Surrogate-model predictions

| crystal | symmetry | case | method | result |
|---|---|---|---|---|
| α-SnO | P4/nmm | La on Sn's site next to Si on Sn's site | estimated HSE06 | binding energy with pair and constituents neutral 0.3 eV |
| α-quartz SiO2 | - | Nb at a Si site paired with an O atom at an interstitial site | ML-predicted HSE06 | E_B (neutral) 2.94 eV |
| h-BN | P63/mmc | single Na atom replacing B next to an empty B lattice site | estimated HSE06 | binding energy in the neutral charge state 4.54 eV |
| cuprite Cu2O | - | As occupying one Cu site paired with As occupying one Cu site at nearest-neighbour distance | ML-estimated HSE06 | binding energy (positive if they attract) (between neutral defects) 0.41 eV |
| hexagonal La2O3 | - | Br on O's site next to interstitial Fe | surrogate HSE06 | binding energy at E_F = the conduction band's bottom 0.43 eV |
| bulk 2H-MoS2 | - | interstitial Mn and one Cl atom in place of a host S atom side by side | ML-estimated HSE06 | pair binding energy at total charge 0 0.59 eV |
| InGaZnO4 | P2/m | In_Ga-O_i complex, an ordered alloy | ML-HSE06 | E_B (neutral) -0.13 eV |
| 4H-SiC | - | complex of a sulfur atom occupying a carbon site and a nickel atom at an interstitial site | estimated HSE06 | pair binding energy at total charge +1 0.86 eV |